Estimates for ideal, clean interfaces

At the ML-r2SCAN+rVV10 level, TiSb2(110) (I4/mcm) grown on TaAs2(20-1) (C2/m) shows a W_sep of 1.81 J/m^2.
According to ML-r2SCAN+rVV10, VP(10-10) (P6_3/mmc) grown on C(0001) (P6_3/mmc) has a W_sep of 0.36 J/m^2.
According to ML-r2SCAN+rVV10, Pnma NdRhO3(100) on F-43m InAs(110) has a W_sep of 1.29 J/m^2.
At the ML-r2SCAN+rVV10 level, Fd-3m Lu2Ti2O7(110) on Fm-3m Rb2PbCl6(110) shows a W_sep of 0.51 J/m^2.
According to ML-r2SCAN+rVV10, Pm-3m HfRu(100) on I4/mcm Ta2B(101) has a W_sep of 5.47 J/m^2.
At the ML-r2SCAN+rVV10 level, Pbcn Mo2C(101) on Cmcm HfTe5(010) shows a W_sep of 1.63 J/m^2.
According to ML-r2SCAN+rVV10, ScB2(10-11) (P6/mmm) grown on FeAl6(100) (Cmcm) has a W_sep of 2.76 J/m^2.
According to ML-r2SCAN+rVV10, Fm-3m TaN(100) on P6/mmm AlB2(0001) has a W_sep of 3.6 J/m^2.
At the ML-r2SCAN+rVV10 level, Ag2MoO4(110) (Fd-3m) grown on CaF2(110) (Fm-3m) shows a W_sep of 0.6 J/m^2.
According to ML-r2SCAN+rVV10, TiAl(101) (P4/mmm) grown on AgInSe2(101) (I-42d) (remark: this method failed a lab check: work of separation) has a W_sep of 1.9 J/m^2.
According to ML-r2SCAN+rVV10, I4/mcm W5Si3(100) on Im-3m V(100) has a W_sep of 3.9 J/m^2.
At the ML-r2SCAN+rVV10 level, Fd-3m LaRu2(110) on F-43m GaSb(110) (remark: this method failed a lab check: work of separation) shows a W_sep of 2.32 J/m^2.
According to ML-r2SCAN+rVV10, FePt(101) (P4/mmm) grown on WSe2(0001) (P6_3/mmc) (remark: this method failed a lab check: work of separation) has a W_sep of 0.68 J/m^2.
According to ML-r2SCAN+rVV10, Fm-3m Al(110) on P63/mmc TlInS2(10-12) (remark: this method failed a lab check: work of separation) has a W_sep of 0.98 J/m^2.
At the ML-r2SCAN+rVV10 level, Ni3B(001) (Pnma) grown on ZnGeN2(100) (Pna2_1) (remark: this method failed a lab check: work of separation) shows a W_sep of 3.17 J/m^2.
At the ML-r2SCAN+rVV10 level, LaRh(010) (Cmcm) grown on Cr(110) (Im-3m) shows a W_sep of 2.6 J/m^2.